# Learned estimates of DFT results for real and hypothetical materials (not calculations)

compound	functional	remark	ρ [g/cc]
non-crystalline Se27Si55Te18	ML-r²SCAN+rVV10	a learned potential made the glass	3.50